Estimated by a model fitted to DFT

compound; functional; remark; W_sep [J/m2]
film of YB₄(100) on Ni₃Sn₄(100); ML-estimated r2SCAN+rVV10; -; 2.6
P63/mmc NiSb(10-11) on Pnnm PtGe2(101); ML-estimated r2SCAN+rVV10; -; 2.3
Im-3m Nb(110) on P21/m HfS3(001); ML-estimated r2SCAN+rVV10; this method failed a lab check: work of separation; 3.1
film of BiO₂(100) on TiS₃(001); ML-estimated r2SCAN+rVV10; -; 0.2
film of Rh₂P(110) on ZnIn₂Se₄(001); ML-estimated r2SCAN+rVV10; this method failed a lab check: work of separation; 1.5
film of Fe₃Si(100) on AgCl(100); ML-estimated r2SCAN+rVV10; this method failed a lab check: work of separation; 1.5
film of ScPdSb(110) on CdZnTe₂(100) [zincblende (110)]; ML-estimated r2SCAN+rVV10; -; 1.6
P63/mmc NiAs(10-10) on F-43m BN(110); ML-estimated r2SCAN+rVV10; this method failed a lab check: work of separation; 0.7
film of Ti₂O(01-11) on Re(10-11); ML-estimated r2SCAN+rVV10; -; 4.5
Re(0001) on BaF2(110) (fluorite structure); ML-estimated r2SCAN+rVV10; this method failed a lab check: a work of adhesion's change between two substrates; 0.4
film of CrSb(0001) on MgBr₂(0001); ML-estimated r2SCAN+rVV10; this method failed a lab check: work of separation; 0.3
film of BaNb₇O₉(001) on PdS(001); ML-estimated r2SCAN+rVV10; this method failed a lab check: work of separation; 1.5
film of Hf₅Al₃N(10-10) on PrMg(110); ML-estimated r2SCAN+rVV10; -; 2.3
film of YGa₂(10-11) on MnO₂(110); ML-estimated r2SCAN+rVV10; this method failed a lab check: work of separation; 2.5
film of BeO(10-10) on BaB₂Se₆(001); ML-estimated r2SCAN+rVV10; -; 0.3
Ibam V6Si5(011) on P63/m Sr3GaN3(10-11); ML-estimated r2SCAN+rVV10; this method failed a lab check: work of separation; 2.2
film of PtSi(100) on DyCl₃(001); ML-estimated r2SCAN+rVV10; this method failed a lab check: work of separation; 0.5
film of Mo(110) on RhF₃(01-12); ML-estimated r2SCAN+rVV10; this method failed a lab check: work of separation; 2.7
film of NdZn(110) on YZn(111); ML-estimated r2SCAN+rVV10; -; 2.1
film of YPt₂(100) on Ru₇B₃(0001); ML-estimated r2SCAN+rVV10; -; 3.7
film of Pd₃Sn(100) on Ti₃AlC(100); ML-estimated r2SCAN+rVV10; -; 4.9
film of ThN(100) on CuGaS₂(110); ML-estimated r2SCAN+rVV10; this method failed a lab check: work of separation; 1.8
Pmmn Cu3Sn(021) on Pm-3m FeRh(110); ML-estimated r2SCAN+rVV10; -; 3
film of PtGe₂(101) on body-centered cubic W(110); ML-estimated r2SCAN+rVV10; -; 3.6